Estimates, from a fitted model

Columns: ML-estimated Debye temperature θ_D [K]; ML-estimated highest phonon frequency [cm⁻¹]; ML-estimated formation enthalpy [eV/atom]; ML-estimated thermal conductivity k [W/m·K]
intermetallic RhBi3: 141, 168, -0.16, 6.2
YSiIr2C: 284, 784, -0.79, 15
strontium nickel antimonide SrNi2Sb2 (#71): 234, 213, -0.58, 21
Te2Ag: 167, 160, -0.05, 6.6
holmium platinum germanide HoPt2Ge2 (#139): 199, 253, -0.89, 15
intermetallic Ti0.9Hf0.1: 342, 235, -0.04, 16
W7NbCeTaDy: 271, 304, -0.01, 20
Al0.2Se0.8Sn0.13Yb0.87: 221, 263, -1.71, 0.8
Pb0.4Sn0.3Se0.7Te0.6: 153, 201, -0.36, 0.59
Cs2PbO2: 134, 495, -1.37, 0.78
intermetallic Cd(CoSn)6: 354, 276, -0.10, 13
LaGa4Si2Ru: 341, 371, -0.53, 14
Na2Te2Sb2O: 159, 535, -0.80, 0.64
intermetallic Bi3HoMg: 152, 196, -0.53, 9
intermetallic CePd2Sn7: 216, 189, -0.50, 14
ZrNb1.6S0.4: 283, 363, -0.50, 8.0
As5Pt6: 210, 240, -0.38, 13
Mn0.95Sn0.2Te0.05Se0.8: 218, 230, -0.64, 1.3
iron bromide FeBr: 165, 254, -0.57, 3.0
gallium rhenium germanide Ga0.15Re3Ge6.85: 427, 281, -0.04, 13
H7C3 (#217): 287, 3345, -0.11, 4.7
intermetallic Ir5Al: 383, 272, -0.30, 52
Ca2Cr1.52Re0.48O6: 570, 790, -2.70, 3.4
H2TiFeP3O12: 489, 1945, -2.30, 3.0